crystal & theory & remark & density ρ [g/cm3] \\
\hline
amorphous Ba60B40 oxide & ML-r2SCAN+rVV10 & a learned potential made the glass & 4.7 \\